{"compound": "AlCO3·5H2O", "space_group": "P-1", "method": "ML-HSE06 hybrid DFT", "estimated VBM–CBM gap [eV]": 6.42}
{"compound": "Ca6Ni3BiN3", "space_group": "P4/mmm", "system": "(102) surface", "method": "ML-RPBE", "E_ads of NH2 (RPBE) [eV]": -0.87}
{"compound": "amorphous As30Ga12Sb50Se8", "method": "an ML model of a learned potential", "ρ [g/cm^3]": 5.58}
{"compound": "TaHfTh2Sb2", "space_group": "Immm", "method": "ML-r2SCAN meta-GGA", "B0 [GPa]": 107}
{"compound": "La3Zn/a-Al2O3, with 4.5 interfacial O atoms per nm²", "method": "ML-r2SCAN meta-GGA", "remark": "a learned potential made the glass; this method failed a lab check", "metal gate effective work function [eV]": 3.23}
{"compound": "MgHgTe2", "space_group": "P-4m2", "system": "Li on Mg's site", "method": "ML-r2SCAN+rVV10 with HSE06 band edges", "remark": "further charges may be stable", "charge-state transition level (0/−) referenced to the VBM [eV]": 0.07}
{"compound": "Pr6Ti3Mn4Fe2O23", "space_group": "Cmcm", "method": "ML-r2SCAN+U", "G [GPa]": 82}
{"compound": "Ge0.75Si0.25/Hg0.125Cd0.3125Mg0.5625S heterojunction on a (001) Ge substrate", "method": "ML-HSE06 with spin–orbit coupling", "remark": "this method failed a lab check", "barrier height for holes going from the first layer to the second layer [eV]": 2.12}